Lu7YO12 in I212121 by ML-HSE06 => estimated energy band gap 5.39 eV
In2Ga10Cu4NiAs8S10 in P-1 by ML-HSE06 => estimated energy band gap 0.85 eV
SrNi2Sn2O7 in I4/mmm by ML-HSE06 => estimated energy band gap 3.03 eV
Bi2Te3 in C2/m by an ML model of an optimally tuned hybrid with spin-orbit coupling => estimated energy band gap 0.32 eV
ZrMo6SeN9 in Cmcm, No. 63 by ML-HSE06 => estimated energy band gap 0.00 eV
Be2InPN4 in Pnma by ML-HSE06 => estimated energy band gap 4.20 eV
Mn6Sb3Rh3Se16 in C2, No. 5 by ML-HSE06 => estimated energy band gap 0.39 eV
AlC2P in Pmc21, No. 26 by ML-HSE06 => estimated energy band gap 2.46 eV
CsMoH2Br8 in P-1, No. 2 by ML-HSE06 => estimated energy band gap 0.94 eV
K2TaAgTe2O2 in Fddd by ML-HSE06+D3 => estimated energy band gap 2.54 eV
NiFeRhS6 in Im-3m, No. 229 by ML-HSE06 => estimated energy band gap 0.00 eV
Pt5GaTi in P4/mmm, No. 123 by ML-HSE06 => estimated energy band gap 0.00 eV
RbK2LaF6 in C2/m, No. 12 by ML-HSE06 => estimated energy band gap 8.07 eV
Sn2Bi2Te5 in P-3m1, No. 164 by ML-HSE06+D3 => estimated energy band gap 0.47 eV
Ni5PtO5 in C2/m, No. 12 by ML-HSE06 => estimated energy band gap 0.00 eV
arsenic(II) sulfide in Pmma, No. 51 by ML-HSE06 => estimated energy band gap 0.42 eV
Si7H6FNO4 in C2/c, No. 15 by ML-HSE06 => estimated energy band gap 4.30 eV
K2MnSi3N6 in P-3m1, No. 164 by ML-HSE06 => estimated energy band gap 2.10 eV
In2MoO6 in P42/mnm by an ML model of an optimally tuned hybrid with spin-orbit coupling => estimated energy band gap 2.47 eV
LaAgSi2S6 in C2/c, No. 15 by ML-HSE06 => estimated energy band gap 3.07 eV
TeSeO4 in Pmmn, No. 59 by ML-HSE06 => estimated energy band gap 4.17 eV
Cu5Si2S7 in C2, No. 5 by ML-HSE06 => estimated energy band gap 0.00 eV
Pb7V8ZrBr8O48 in P1, No. 1 by ML-HSE06 => estimated energy band gap 3.35 eV
ZnGa2O2F4 in P42/mnm, No. 136 by ML-HSE06 => estimated energy band gap 4.61 eV